About these data: all values are estimated by a machine-learned model of the named method and are neither calculated nor measured. Some random noise has been added.

For a system consisting of one boron atom in an interstitial position at the Tl/Ge(111) interface (remark: an idealized interface), the ML-r²SCAN segregation energy (minimum dopant energy over interface sites minus its energy within the semiconductor) is about -1.7 eV.
We consider one palladium atom in an interstitial position at the Ge(111) face beneath a layer of PtPb4 (remark: an idealized interface), for which the ML-r²SCAN interfacial segregation energy is -1.4 eV.
Question: For an extra zinc atom between lattice sites located at the Si(110)/La boundary (remark: an idealized interface), what is the segregation energy (dopant energy at the best interface site minus that inside the semiconductor) in ML-r²SCAN? Answer: -1.92 eV.
When the a-La0.8Si0.2O1.6/Si(001) interface with silver at an interstitial site (remark: an idealized interface; a learned potential made the glass) is treated with ML-r²SCAN, the segregation energy per atom (most stable interface position minus a position inside the semiconductor) is -0.8 eV.
ML-r²SCAN | a single carbon interstitial in the interfacial region of CaSi/Si(110) (remark: an idealized interface) | interface segregation energy (referenced to the dopant inside the semiconductor, negative if the best interface site attracts it) | -1.4 eV
Q: What is the ML-r²SCAN solute segregation energy (energy with the dopant at its preferred interface site less that with it in the semiconductor) for antimony substituting for Si sitting between the BaGe6 film and the Si(001) surface (remark: an idealized interface)? A: -1.2 eV.
The ML-r²SCAN value of the bulk-to-interface segregation energy for WGe2 on Si(001) with substitutional phosphorus at the interface (remark: an idealized interface) is -0.7 eV.
At the ML-r²SCAN level, the minimum segregation energy (interface minus semiconductor interior, at the most favourable site) for substitutional aluminum on the Si site at the junction of NbPt2 and Si(111) (remark: an idealized interface) is about -1.5 eV.
We consider boron at a site normally held by Si at the interface between Zr2Cu and Si(111) (remark: an idealized interface), for which the ML-r²SCAN segregation energy (negative when the best interface site is more stable than a site inside the semiconductor) is -1.38 eV.
